# Output of a DFT surrogate for possibly hypothetical materials

bilayer of Mg2Al2S5 by ML-r2SCAN+rVV10 (remark: this method failed a lab check) -> work of adhesion (Wad) 0.246 J/m²
Mn6Ga4B2S15 in P-1 by ML-r2SCAN+rVV10 -> E_form -0.86 eV per atom
Zr4PNS2 in P-3m1 by ML-r2SCAN meta-GGA -> bare plasma frequency ωpl 3.56 eV
MgCdSe (Mg fraction 0.5)/Zn0.25Cd0.3125Mg0.4375S0.75Se0.25 interface, strained to MgSe (110) by ML-HSE06 + spin-orbit coupling (remark: this method failed a lab check) -> valence-band edge of Mg0.5Cd0.5Se above that of Zn0.25Cd0.3125Mg0.4375S0.75Se0.25 0.29 eV